Estimated by a model fitted to DFT

crystalline InGaZnO4, with Ga and Zn ordered in rows, Ta_i carrying total charge +3 by ML-r2SCAN -> migration barrier 1.15 eV
BAs, -1 state of interstitial Si atoms, zinc-blende by ML-r2SCAN -> kinetic barrier to long-range diffusion 1.32 eV
SiO2, C_i(-2), α-quartz by ML-estimated r2SCAN -> hopping barrier for long-range diffusion 2.04 eV
GaN, Lu interstitial, q = +3, wurtzite by surrogate HSE06 -> hopping barrier for long-range diffusion 1.53 eV
Si (space group Fd-3m), fluorine migration by the vacancy mechanism, diamond-cubic, on Si's site, paired with a vacancy of Si, charge +1 by ML-predicted HSE06 -> hopping barrier for long-range diffusion 2.57 eV
litharge-type SnO, diffusing Ti interstitials [+4] by ML-estimated HSE06 -> energy barrier for diffusion (excluding formation) 1.07 eV
Y2O3 (space group Ia-3), interstitial Ti diffusion, bixbyite, charge +3 by ML-predicted HSE06 -> migration energy 2.02 eV
ZnSe (space group F-43m), W migration by the vacancy mechanism, zinc-blende, on Zn's site, paired with a vacancy of Zn, charge -2 by surrogate r2SCAN -> long-range migration barrier 1.74 eV